Estimates, from a fitted model

For each compound: ML-estimated energy of formation [eV/atom]; ML-estimated atomic volume [Å^3]
phosphorus mononitride: -0.02 13.00
V3Ni5: -0.15 11.72
HgSn2I10: -0.40 43.2
Mo0.6W0.4N: -0.41 10.12
As2O: -0.66 20.5
thallium trichloride (R-3): -0.8 28.5
Au2Mo3O12: -1.4 14.74
Eu0.55Sm0.45ScO3: -3.8 12.66
ZrTa3O6: -2.9 13.15
CsBrO2F2: -1.2 20.5
Sc2Te2Se2O13: -1.8 14.36
P-4n2 V17Ge30.95In0.05: -0.18 14.91
SrFe2S4: -1.1 21.4
EuCr2Fe2O7: -2.3 10.70
Fd-3m YCr2: 0.09 17.70
Ia-3 In0.6Fe1.4O3: -1.8 11.25
monosilane: 0.03 13.79
HoV2: 0.01 18.93
Sb8Rh: -0.16 26.9
Rb3CdF5: -2.8 20.1
DyInP2: -1.0 23.2
Li2Dy: 0.02 25.2
Pr2Y4S3O6: -3.7 17.18
MnHBrO: -1.4 15.75
Nd8S3O9: -3.7 17.66
Ga0.4042In0.1348Nb3Te4: -0.54 24.8
Zn2TeO5: -1.5 11.46
Eu5Si3: -0.67 28.8
Na2TeCl4: -1.4 26.9
Nb3ZnSb3O13: -2.2 13.17
rhodium tribromide: -0.59 25.5
CaMnN: -0.8 15.09